Estimated by a model fitted to DFT

Calculations on Zr₅Si₃ (101̄0) [P6₃/mcm]/LaCuO₃ (112̄0) [R3̄c] with estimated r2SCAN+rVV10 yield a work of separation per unit area of 6.53 J/m2.
With estimated r2SCAN+rVV10, we obtain for Fe (110) on Nb-ended Nb₂AlC (0001) (remark: this method has passed no lab check, and failed one on pairs that react) an interface separation energy of 5.1 J/m2.
Calculations on BaNbO₃ (110) [Pm3̄m]/CuGaSe₂ (101) [I4̄2d] with estimated r2SCAN+rVV10 (remark: this method failed a lab check: work of separation) yield a work of separation per unit area of 0.88 J/m2.
Calculations on Rh₂O₃ (100) [Pbcn]/CdSnP₂ (100) [I4̄2d] with estimated r2SCAN+rVV10 yield a work of separation per unit area of 1.39 J/m2.
With estimated r2SCAN+rVV10, we obtain for LaMg (110) [Pm3̄m]/Sr₃GeO (100) [Pnma] (remark: this method failed a lab check: work of separation) a work of separation per unit area of 0.7 J/m2.
Calculations on ZnSe (110) [F4̄3m]/Se (101̄0) [P3₁21] with estimated r2SCAN+rVV10 yield a work of separation per unit area of 0.21 J/m2.
With estimated r2SCAN+rVV10, we obtain for Nb₅Se₄ (110) [I4/m]/ZrSi (001) [Cmcm] a work of separation per unit area of 1.62 J/m2.
With estimated r2SCAN+rVV10, we obtain for PdHg (110) [P4/mmm]/Co₂Si (101) [Pnma] a work of separation per unit area of 3.09 J/m2.
Calculations on Nb₃Sn (110) [Pm3̄n]/LiCl (100) [Fm3̄m] with estimated r2SCAN+rVV10 (remark: this method failed a lab check: work of separation) yield a work of separation per unit area of 0.58 J/m2.
With estimated r2SCAN+rVV10, we obtain for PtCoO₂ (0001) [R3̄m]/Sr (101̄1) [P6₃/mmc] a work of separation per unit area of 4.61 J/m2.
With estimated r2SCAN+rVV10, we obtain for Bi₂O₂Te (103) [I4/mmm]/GaSb (110) [F4̄3m] a work of separation per unit area of 0.67 J/m2.
Calculations on LiTl (111) [Pm3̄m]/YZn (110) [Pm3̄m] with estimated r2SCAN+rVV10 yield a work of separation per unit area of 1.64 J/m2.
Calculations on AuSn₄ (001) [Ccce]/ScAl₃C₃ (0001) [P6₃/mmc] with estimated r2SCAN+rVV10 (remark: this method failed a lab check: work of separation) yield a work of separation per unit area of 1.86 J/m2.
Calculations on Fm-3m KH(100) on Pbca PdSe2(001) with estimated r2SCAN+rVV10 yield a work of separation per unit area of 0.45 J/m2.
With estimated r2SCAN+rVV10, we obtain for GaN (101̄0) [P6₃mc]/HfO₂ (001) [Pbca] a work of separation per unit area of 1.72 J/m2.
With estimated r2SCAN+rVV10, we obtain for Nb (110) [Im3̄m]/Ba₃SnO (100) [Pm3̄m] a work of separation per unit area of 1.79 J/m2.
With estimated r2SCAN+rVV10, we obtain for Ti₂AlN (0001) [P6₃/mmc]/SrMg₂As₂ (101̄1) [P3̄m1] (remark: this method failed a lab check: work of separation) a work of separation per unit area of 1.88 J/m2.
With estimated r2SCAN+rVV10, we obtain for GaP (110) [F4̄3m]/FeSi (110) [P2₁3] a work of separation per unit area of 2.06 J/m2.
Calculations on CuInSe₂ (101) [I4̄2d]/NbFeSb (110) [F4̄3m] with estimated r2SCAN+rVV10 yield a work of separation per unit area of 1.62 J/m2.
Calculations on TiRu (110) [Pm3̄m]/Ca₂PI (0001) [R3̄m] with estimated r2SCAN+rVV10 (remark: this method failed a lab check: work of separation) yield a work of separation per unit area of 0.65 J/m2.
Calculations on ZrO₂ (100) [P4₂/nmc]/PrAlO₃ (011̄2) [R3̄c] with estimated r2SCAN+rVV10 yield a work of separation per unit area of 1.87 J/m2.
Calculations on InBi (102) [P4/nmm]/Cu₃Al (100) [Pmmn] with estimated r2SCAN+rVV10 yield a work of separation per unit area of 1.16 J/m2.
Calculations on ZrSe₃ (001) [P2₁/m]/LaTaO₄ (100) [P2₁/c] with estimated r2SCAN+rVV10 yield a work of separation per unit area of 0.49 J/m2.
Calculations on R-3m Pt2Te3(0001) on Fm-3m MgO(100) with estimated r2SCAN+rVV10 (remark: this method failed a lab check: work of separation) yield a work of separation per unit area of 0.34 J/m2.
With estimated r2SCAN+rVV10, we obtain for TiIr₃ (111) [Pm3̄m]/LaCu₂ (0001) [P6/mmm] a work of separation per unit area of 3.65 J/m2.
Calculations on Fm-3m Co(100) on P-3c1 Mg4Nb2O9(0001) with estimated r2SCAN+rVV10 (remark: this method failed a lab check: work of separation) yield a work of separation per unit area of 0.55 J/m2.
With estimated r2SCAN+rVV10, we obtain for P63/mmc ScTe(10-13) on P4/mmm TiAl(001) a work of separation per unit area of 2.84 J/m2.
With estimated r2SCAN+rVV10, we obtain for Cu₁₅Si₄ (110) [I4̄3d]/NbGe₂ (101̄0) [P6₂22] a work of separation per unit area of 3.05 J/m2.
Calculations on P6/mmm ScB2(10-11) on P63/mcm Ti5Si3(10-10) with estimated r2SCAN+rVV10 yield a work of separation per unit area of 3.66 J/m2.
With estimated r2SCAN+rVV10, we obtain for HgCdO₂ (010) [C2/m]/OsAl₂ (001) [I4/mmm] a work of separation per unit area of 2.63 J/m2.
With estimated r2SCAN+rVV10, we obtain for Pm-3m LuPd(110) on I4/mcm V5Si3(101) a work of separation per unit area of 3.3 J/m2.
With estimated r2SCAN+rVV10, we obtain for PtCoO₂ (0001) [R3̄m]/CaTiO₃ (100) [Pnma] (remark: this method failed a lab check: work of separation) a work of separation per unit area of 2.42 J/m2.